ML estimates for materials that may not exist.

According to ML-HSE06 hybrid DFT, Mn₄ZnN₂H₁₄Cl₄ (space group P2₁/c, #14) has an estimated band gap of 4.16 eV.
At the ML-HSE06 hybrid DFT level, AgGeF₆ (space group I4/mmm, #139) shows an estimated band gap of 2.77 eV.
According to ML-HSE06 hybrid DFT, Mo₃Fe₈Ga₂Y₇O₃₀ (space group Cmcm, #63) has an estimated band gap of 1.43 eV.
At the ML-HSE06 hybrid DFT level, GdLi₂IO₆ (space group Pm, #6) shows an estimated band gap of 4.54 eV.